Estimates, from a fitted model

# ML-estimated enthalpy of formation [eV/atom]; ML-estimated melting temperature T_m [K]; ML-estimated thermal conductivity [W/(m K)]
SmP10V2 (I4/mmm, #139), -0.58, 1394, 3.6
Nb7Ti5, -0.03, 1803, 12
NiCS3 (R-3c, #167), -0.22, 983, 4.3
Co5Ru, 0.02, 1615, 56
Cu3GdCa2S7, -1.30, 1276, 1.1
B2FeNi, -0.33, 1640, 18
Co17La2, -0.05, 1529, 17
Pb2Nd2S7, -1.27, 1311, 0.76